Output of a DFT surrogate for possibly hypothetical materials (not simulated directly)

| compound | theory | remark | result |
|---|---|---|---|
| 77.3ZrO₂·22.7Bi₂O₃ glass | ML-DFT (r2SCAN) | a learned potential made the glass | total dielectric constant (electronic + ionic) 25.5 |
| amorphous Si34Y32Pb21S13 oxide | ML-r²SCAN+rVV10 | a learned potential made the glass | Young's modulus 60 GPa |